Surrogate-model predictions

{"compound": "beta-Ga2O3", "system": "pair made of a substitutional S impurity at the O site and the Cr interstitial", "method": "ML-HSE06", "pairing energy (isolated defects minus complex) for S_O^{4+} + Cr_i^{2+} ⇌ (S_O–Cr_i)^{6+} [eV]": -1.74}
{"compound": "cubic Y2O3", "space_group": "Ia-3", "system": "Ca on Y's site next to Zn on Y's site", "method": "ML-predicted HSE06", "pairing energy (isolated defects minus complex) for Ca_Y^{-} + Zn_Y^{3-} ⇌ (Ca_Y–Zn_Y)^{4-} [eV]": -0.62}
{"compound": "h-BN", "system": "pair made of a B-site vacancy and the Fe interstitial", "method": "estimated HSE06", "pairing energy (isolated defects minus complex) for V_B^{2-} + Fe_i^{0} ⇌ (V_B–Fe_i)^{2-} [eV]": 4.89}
{"compound": "MgO", "space_group": "Fm-3m", "system": "Ge on Mg's site next to interstitial Co", "method": "surrogate HSE06", "pairing energy (isolated defects minus complex) for Ge_Mg^{-} + Co_i^{-} ⇌ (Ge_Mg–Co_i)^{2-} [eV]": 1.53}
{"compound": "cubic ZnTe", "system": "pair made of a substitutional Ti impurity at the Zn site and a substitutional Y impurity at the Zn site", "method": "ML-estimated HSE06", "pairing energy (isolated defects minus complex) for Ti_Zn^{0} + Y_Zn^{+} ⇌ (Ti_Zn–Y_Zn)^{+} [eV]": 0.19}
{"compound": "InGaZnO4", "space_group": "#10", "system": "pair made of a substitutional Sn impurity at the Ga site and a substitutional Y impurity at the Ga site, ordered alloy phase", "method": "ML-predicted HSE06", "pairing energy (isolated defects minus complex) for neutral pair from neutral constituents [eV]": 0.03}
{"compound": "wurtzite ZnO", "space_group": "P63mc", "system": "Ca on Zn's site next to I on O's site", "method": "ML-estimated HSE06", "pairing energy (isolated defects minus complex) for Ca_Zn^{0} + I_O^{2+} ⇌ (Ca_Zn–I_O)^{2+} [eV]": 0.17}
{"compound": "tetragonal SrTiO3", "system": "pair made of a Ti-site vacancy and the Fe interstitial", "method": "surrogate HSE06", "pairing energy (isolated defects minus complex) for V_Ti^{4-} + Fe_i^{2+} ⇌ (V_Ti–Fe_i)^{2-} [eV]": 1.68}
{"compound": "4H-SiC", "space_group": "#186", "system": "pair made of a substitutional Mg impurity at the Si site and a substitutional O impurity at the Si site", "method": "ML-estimated HSE06", "pairing energy (isolated defects minus complex) for neutral pair from neutral constituents [eV]": 2.77}
{"compound": "alpha-SnO", "space_group": "P4/nmm", "system": "Ba on Sn's site next to Te on O's site", "method": "ML-predicted HSE06", "pairing energy (isolated defects minus complex) for Ba_Sn^{0} + Te_O^{0} ⇌ (Ba_Sn–Te_O)^{0} [eV]": 0.17}
{"compound": "zinc-blende GaAs", "space_group": "F-43m", "system": "Zn on Ga's site next to interstitial Co", "method": "surrogate HSE06", "pairing energy (isolated defects minus complex) for Fermi level at the conduction band minimum [eV]": 0.45}
{"compound": "anatase TiO2", "space_group": "I41/amd", "system": "Cl on O's site next to In on Ti's site", "method": "estimated HSE06", "pairing energy (isolated defects minus complex) for Fermi level at the host's own trapped hole's level [eV]": 0.33}